* TaSi$_2$Te$_6$ in No. 161: ML-r²SCAN+rVV10 intensity reflection coefficient at 650 nm 36 %